1. a-Co0.36Y0.23Al0.21N0.2: ML-DFT-r2SCAN (remark: a learned potential made the glass; the modulus is about 15% above a fully relaxed glass's) Young's modulus 112 GPa
2. a-Zr0.45Nb0.3Si0.25O2.15: ML-r²SCAN+rVV10 (remark: a learned potential made the glass) Young's modulus 93 GPa
3. amorphous In61Al34P5 oxide: ML-r²SCAN+rVV10 (remark: a learned potential made the glass) Young's modulus 112 GPa
4. amorphous Te33Sn30Zn20La17 oxide: ML-r²SCAN+rVV10 (remark: a learned potential made the glass) Young's modulus 74 GPa
5. amorphous hafnium tungsten yttrium oxynitride (Hf0.54W0.32Y0.14O1.196N0.703): ML-r²SCAN+rVV10 (remark: a learned potential made the glass) Young's modulus 128 GPa
6. amorphous Co62Fe22B16: ML-DFT-r2SCAN (remark: a learned potential made the glass; the modulus is about 15% above a fully relaxed glass's) Young's modulus 171 GPa
7. a-Se0.85P0.08As0.07: ML-r²SCAN+rVV10 (remark: a learned potential made the glass) Young's modulus 12.6 GPa
8. amorphous Ti59Ba19Ge14Si8 oxide: ML-r²SCAN+rVV10 (remark: a learned potential made the glass) Young's modulus 82 GPa
9. amorphous Fe0.83B0.13C0.04 alloy: ML-DFT-r2SCAN (remark: a learned potential made the glass; the modulus is about 15% above a fully relaxed glass's) Young's modulus 165 GPa
10. amorphous Fe69P16Nb10Ta5: ML-DFT-r2SCAN (remark: a learned potential made the glass; the modulus is about 15% above a fully relaxed glass's) Young's modulus 150 GPa
11. amorphous Co0.63Si0.14B0.12Cu0.11 alloy: ML-DFT-r2SCAN (remark: a learned potential made the glass; the modulus is about 15% above a fully relaxed glass's) Young's modulus 163 GPa
12. a-Al0.64Si0.22Zr0.14O1.68: ML-r²SCAN+rVV10 (remark: a learned potential made the glass) Young's modulus 127 GPa
13. a-Si0.79B0.11Ba0.1O1.84: ML-r²SCAN+rVV10 (remark: a learned potential made the glass) Young's modulus 54 GPa
14. a-Ti0.48Hf0.4Sr0.12O1.88: ML-r²SCAN+rVV10 (remark: a learned potential made the glass) Young's modulus 118 GPa
15. amorphous Co0.46Zr0.41P0.13 alloy: ML-DFT-r2SCAN (remark: a learned potential made the glass; the modulus is about 15% above a fully relaxed glass's) Young's modulus 123 GPa
16. a-S0.61Ge0.31Te0.08: ML-r²SCAN+rVV10 (remark: a learned potential made the glass) Young's modulus 15.4 GPa